Machine-learning estimates, not calculations

{"formula": "hexagonal La2O3", "case": "nearest-neighbour configuration of one S atom in place of a host O atom and the O interstitial", "xc": "surrogate HSE06", "binding energy of the complex formed via S_O(+6) + O_i(0) → S_O–O_i(+6) [eV]": 2.28}
{"formula": "α-quartz SiO2", "case": "As_O substitution paired with a V_Si vacancy", "xc": "ML-HSE06", "remark": "shallow levels aren't counted", "ε(-1/-3) − E_V [eV]": 6}
{"formula": "quartz-type GeO2", "case": "nearest-neighbor pair of antimony at a germanium site and phosphorus substituting for germanium", "xc": "estimated HSE06", "binding energy (positive if they attract) (P_Ge(-1) + Sb_Ge(0) → P_Ge–Sb_Ge(-1)) [eV]": 0.99}
{"formula": "CuAu-I ordered InGaAs2", "sg": "P-4m2", "case": "titanium at a gallium site beside strontium on the gallium site, an ordered alloy", "xc": "surrogate HSE06", "binding energy (attraction positive) for Sr_Ga(-1) + Ti_Ga(+1) → Sr_Ga–Ti_Ga(0) [eV]": 0.34}
{"formula": "HfO2", "sg": "P21/c, no. 14", "case": "interstitial vanadium diffusion, monoclinic, +3 charge state", "xc": "estimated r2SCAN meta-GGA", "migration barrier [eV]": 2.5}
{"formula": "zinc-blende GaAs", "case": "Cu on Ga's site next to interstitial K", "xc": "ML-HSE06", "binding energy at E_F = mid-gap [eV]": 0.85}
{"formula": "orthorhombic Si2N2O", "case": "complex of a vacant O site and a H_i interstitial", "xc": "ML-predicted HSE06", "pair binding energy (v_O(0) + H_i(-1) → v_O–H_i(-1)) [eV]": 0.91}
{"formula": "SiC", "case": "Cl substituting Si and migrating via a Si vacancy in the -1 charge state, 3C", "xc": "ML-estimated r2SCAN", "migration barrier [eV]": 4.67}
{"formula": "tetragonal SrTiO3", "case": "Ta on the Ti site next to a Ni_i interstitial", "xc": "ML-predicted HSE06", "remark": "shallow levels aren't counted", "thermodynamic charge transition level (+3/+2) from the valence band [eV]": 1.87}
{"formula": "anatase TiO2", "case": "B-on-Ti substitution in the first coordination shell of an interstitial Cu atom", "xc": "ML-predicted HSE06", "binding energy (attraction positive) for B_Ti(+1) + Cu_i(+2) → B_Ti–Cu_i(+3) [eV]": 1.03}
{"formula": "InGaZnO4", "sg": "P2/m", "case": "one Li atom in place of a host Ga atom immediately neighbouring Mn on the In sublattice, an ordered alloy", "xc": "surrogate HSE06", "remark": "shallow levels aren't counted", "ε(-1/-2) referenced to the valence band edge [eV]": 1.64}
{"formula": "wurtzite BeO", "case": "complex of B on the Be site and B at a Be site", "xc": "ML-estimated HSE06", "binding energy of the pair in charge state 0 [eV]": 1.85}
{"formula": "α-Al2O3", "case": "B on Al's site next to interstitial Fe", "xc": "ML-predicted HSE06", "binding energy (positive if they attract) (B_Al(0) + Fe_i(0) → B_Al–Fe_i(0)) [eV]": 1.17}
{"formula": "rocksalt ZrN", "case": "vacancy-mediated vanadium diffusion on the zirconium sublattice", "xc": "surrogate r2SCAN meta-GGA", "migration barrier [eV]": 3.83}
{"formula": "β-Ga2O3", "sg": "C2/m", "case": "In on Ga's site next to Li on Ga's site", "xc": "ML-estimated HSE06", "remark": "shallow levels aren't counted", "+1/0 transition level relative to the CBM (downward) [eV]": 3.13}
{"formula": "bixbyite In2O3", "case": "Ca on In's site next to Ga on In's site", "xc": "ML-predicted HSE06", "remark": "shallow levels aren't counted", "ε(+1/0) above the valence band maximum [eV]": 0.42}